Machine-learning estimates, not calculations

I4/mmm NbPd3(112) on P-3m1 TiTe2(0001); ML-predicted r²SCAN+rVV10; ideal work of separation: 1.56 J/m^2
Fm-3m YSe(100) on Pm-3m ScPt(111); ML-predicted r²SCAN+rVV10; ideal work of separation: 1.9 J/m^2
Cmcm vanadium monoboride (010)/Fm-3m calcium selenide (100) interface; ML-predicted r²SCAN+rVV10 (remark: this method failed a lab check: work of separation); ideal work of separation: 1.4 J/m^2
Fm-3m ThGe(100) on I4/m Hf5Te4(110); ML-predicted r²SCAN+rVV10; ideal work of separation: 1.22 J/m^2